Estimates, from a fitted model

# ML-estimated bandgap [eV]
Cu1.12Fe0.8O0.9F0.18 | 1.29
Mg0.94Mn0.06Ga2Se4 | 2.75
AgCdP | 0.51
Bi1.94Ta0.06PdRu4O12 | 0.43
RhBr | 0.91
Cs2Ti0.82Sn0.18Br6 | 1.69
K3Nb2Sb0.8As0.2Se11 | 1.47
TbNb0.8Ta0.2Te4 | 0.42
CsSi2B0.9Nd0.1O6 | 7.02
ZrCoH5C6Br4S2 | 2.41
monoclinic Cs0.55Rb0.45GaS2 (C2/c) | 3.77
Mn0.7Mg0.3Te | 2.04
K4Ru2SCl10 | 1.51
Cs0.9Rb0.1CuCl3 | 2.26
Ba3La0.99Nd0.01Ru2O9 | 0.75
Mo0.07W0.93Se2 | 1.59
SnCdSb2 | 0.09
Mg0.03Zn0.97Ca2WO6 | 3.62
LiGa(SiSe3)2 | 2.88
Ni5TiFe0.8B1.2O10 | 2.31
SnSe0.97O0.03 | 0.87
K2Sc0.15Cr0.85O4 | 2.47
Zn0.53Ge0.47Ga2S4 | 3.14
Nd3Al0.99Ga0.01Ge0.5Se7 | 1.91
SbSeBr0.1I0.9 | 1.65
Mn3Mg10Te13 | 2.90
V2NaTe2I3O19 | 2.81
K2Zr(PrO3)2 | 4.75
Na2ZrTeO6 | 3.64
hexagonal KFeSe2O6 (P63mc) | 2.61
Ba3Sm2(PS4)4 | 3.28
Si0.02Bi3BTe0.98O9 | 2.77